Machine-learning estimates, not calculations

crystal & space group & system & functional & result \\
\hline
wurtzite GaN & - & Cl on N's site next to P on N's site & ML-HSE06 & binding energy of the 0 complex 0.1 eV \\
4H-SiC & P63mc & 1NN complex of an empty C lattice site with Cr occupying one C site & ML-estimated HSE06 & binding energy of the pair in charge state +3 0.46 eV \\
diamond cubic Si & Fd-3m & first-neighbour pair formed by the S_Si substitutional defect and interstitial Li & ML-estimated HSE06 & binding energy with the Fermi level at the conduction band's bottom 0.78 eV \\
θ-Al2O3 & - & interstitial Cr in the first coordination shell of one Be atom in place of a host Al atom & estimated HSE06 & binding energy of the -1 complex 0.52 eV \\
baddeleyite-type HfO2 & - & Cu_Hf substitution next to substitutional Sc on the Hf sublattice & estimated HSE06 & binding energy with the Fermi level at the conduction band's bottom -0.44 eV \\